Surrogate-model predictions

Pd<sub>13</sub>Te<sub>3</sub>(111) on a MgPd(111) substrate by ML-estimated r²SCAN+rVV10 → work of separation 3.57 J/m²
Pn-3m SiC2N4(100) on Pm-3m BaZrO3(100) by ML-estimated r²SCAN+rVV10 → work of separation 1.09 J/m²